Calculated results with some random noise added

Q: What does approximate HSE06 give for substitutional Sc on the Hf sublattice next to a V_O vacancy in monoclinic HfO2 (P21/c) (remark: the host may rearrange around Sc_Hf(+1))?
A: The binding energy at E_F = the host's own trapped hole's level is 0.44 eV.